Estimated by a model fitted to DFT

Compound & Functional & Remark & Ideal work of separation [J m⁻²] \\
\hline
Fd-3m LaMg2(100) on Fm-3m Ac(100) & ML-estimated r²SCAN+rVV10 & - & 1.49 \\
R-3m Bi4Se3(0001) on F-43m GaSb(111)A & ML-estimated r²SCAN+rVV10 & this method failed a lab check: work of separation & 0.58 \\